* Al2Au5Zn (space group Pbam): ML-r²SCAN formation energy per atom -0.25 eV/atom
* CaGa4O7 (101) surface (space group P1, triclinic): ML-RPBE ΔE_OH* (RPBE) 1.11 eV
* niobium metal (space group P6/mmm, hexagonal), vacancy-mediated Nb self-diffusion, path: the easiest: ML-r2SCAN on a learned potential's paths activation energy for migration 0.40 eV
* SnSeS (space group R3m), neutral Se vacancy, Se-rich: ML-r2SCAN+rVV10 energy of formation 1.82 eV